Machine-learning estimates for materials that may not exist (not simulated directly)

We ran ML-r2SCAN on strontium orthogermanate (space group Pna2_1) (300 K) and found that its isotopically pure lattice thermal conductivity is 1.42 W/(m K).